Neural-network predictions for real and hypothetical materials (not calculations).

ML-r²SCAN run on Hf-Mn-Co-W compound Hf2MnCoW2 (Amm2, no. 38) finished: absorption of a small sphere in water (400 to 700 nm) = 10.5 μm²/μm³